Machine-learning estimates, not calculations

Crystal & Symmetry & System & Functional & Remark & Result \\
\hline
baddeleyite (ZrO2) & - & Ag on the Zr sublattice and the In-on-Zr substitution side by side & ML-predicted HSE06 & - & binding energy when E_F lies at the conduction band's bottom -0.39 eV \\
wurtzite GaN & - & nearest-neighbor pair of a titanium atom occupying a gallium site and oxygen in place of one nitrogen atom & ML-predicted HSE06 & shallow levels aren't counted & transition level above valence band (+2/+1) 2.03 eV \\
SiC & F-43m & +4 state of the Ru interstitial, 3C & surrogate r2SCAN & - & migration energy 3.43 eV \\
SiO2 & - & 0 state of the B interstitial, α-quartz & estimated r2SCAN & - & kinetic barrier to long-range diffusion 2.02 eV \\
crystalline InGaZnO4, with Ga and Zn ordered in rows & - & vacancy on the Ga site beside Fe substituting for In & ML-predicted HSE06 & shallow levels aren't counted & position of the -2/-3 level above the VBM 1.8 eV \\
β-Si3N4 & - & substitutional Mg on the Si sublattice beside substitutional Be on the Si sublattice & surrogate HSE06 & shallow levels aren't counted & transition level above valence band (-3/-4) 3.06 eV \\
monoclinic HfO2 & P21/c & Co interstitial paired with interstitial H & ML-predicted HSE06 & shallow levels aren't counted & (-1/-2) level measured from the valence band maximum 5.31 eV \\
diamond-cubic Ge & - & one B atom in place of a host Ge atom in the first coordination shell of substitutional Cl on the Ge site & surrogate HSE06 & - & binding energy of the pair in charge state +2 0.73 eV \\
β-Ga2O3 & - & -2 state of C_int & ML-predicted r2SCAN & - & kinetic barrier to long-range diffusion 1.48 eV \\
In2O3 & - & +6 state of Mo interstitial, bixbyite & ML-estimated r2SCAN & - & rate-limiting migration barrier 1.69 eV \\
alpha-Al2O3 & R-3c & Mg_Al-C_i pair & surrogate HSE06 & - & binding energy (positive if they attract) (Mg_Al(-1) + C_i(+1) → Mg_Al–C_i(0)) 0.73 eV \\
rutile GeO2 & - & substitutional In on the Ge sublattice paired with a K atom at an interstitial site & estimated HSE06 & - & Fermi-level-dependent binding energy at mid-gap 0.5 eV \\
Hf0.5Zr0.5O2 in hafnia's polar orthorhombic form, with Hf and Zr in alternate (001) planes & - & Ag on Hf's site next to Ga on Zr's site & ML-HSE06 & shallow levels aren't counted & transition level below conduction band (+1/0) 5.05 eV \\
cubic InP & F-43m & complex of Se substituting for P and Ti on the In site & ML-HSE06 & shallow levels aren't counted & (+2/+1) level measured from the valence band maximum 0.47 eV \\
GaAs & F-43m & interstitial W diffusion, zinc-blende, charge +2 & estimated r2SCAN & - & migration enthalpy 1.3 eV \\
silicon & - & Cl interstitial in the first coordination shell of a single Fe interstitial & ML-predicted HSE06 & shallow levels aren't counted & thermodynamic +1/0 level above the valence band 0.98 eV \\
zinc-blende GaP & - & interstitial F beside interstitial Cr & estimated HSE06 & shallow levels aren't counted & +1/0 thermodynamic level (from VBM) 0.57 eV \\
MgO & Fm-3m & Be on Mg's site next to N on O's site & ML-HSE06 & - & binding energy (attraction positive) for Be_Mg(0) + N_O(+3) → Be_Mg–N_O(+3) 2.83 eV \\
2H-WSe2 & - & Se vacancy paired with Ti substituting for W at nearest-neighbour distance & ML-HSE06 & - & binding energy, neutral complex from neutral partners 0.38 eV \\
cuprite Cu2O & - & diffusing Ni interstitials carrying total charge +2 & estimated r2SCAN & - & hopping barrier for long-range diffusion 0.5 eV \\
tetragonal SnO & - & nearest-neighbour configuration of an extra Cu atom between lattice sites and the B-on-Sn substitution & surrogate HSE06 & - & complex binding energy with E_F at mid-gap 0.75 eV \\
GaSb & - & Ga-site Zr with an adjacent Ga vacancy [-2], zinc-blende & surrogate r2SCAN & - & migration barrier 1.96 eV \\
C & Fd-3m & Cl at a C site next to Sn at a C site & ML-predicted HSE06 & - & pair binding energy at total charge 0 1.47 eV \\
Si2N2O & Cmc21 & complex of a P_Si substitution and an extra, interstitial Cr atom & ML-estimated HSE06 & - & E_B (neutral) 2.01 eV \\